Surrogate-model predictions

Fd-3m Bi2Ru2O7(100) on Pna21 CdP2(010) by ML-predicted r2SCAN+rVV10 (remark: this method failed a lab check: work of separation) -> W_sep 1.37 J m⁻²
Cd (0001) on HfGeO4 (112) by ML-predicted r2SCAN+rVV10 (remark: this method failed a lab check: a work of adhesion's change between two substrates) -> W_sep 0.92 J m⁻²